Ba2GeSi in P21/m; ML-DFT (r2SCAN); formation energy -0.60 eV per atom
Sr12LaY12Ti3Pd36 in P-3m1; ML-DFT (r2SCAN); formation energy -0.74 eV per atom
tetragonal GeMoSe4 in I-42m, tetragonal; ML-r2SCAN+rVV10; formation energy -0.41 eV per atom
rhombohedral tantalum iron cobalt germanide Ta4Fe10Co4Ge in R3m, rhombohedral; ML-DFT (r2SCAN); formation energy -0.09 eV per atom
triclinic ThSi3Te6Se2 in P-1, triclinic; ML-hybrid DFT (HSE06); formation energy -0.54 eV per atom
orthorhombic rhodium vanadate (RhVO4) in P21212, orthorhombic; ML-hybrid DFT (HSE06); formation energy -1.72 eV per atom
Ag2PO3F in C2/c; ML-hybrid DFT (HSE06); formation energy -1.49 eV per atom
orthorhombic LaDy5CrSi3C3 in Pmmm, orthorhombic; ML-DFT (r2SCAN); formation energy -0.59 eV per atom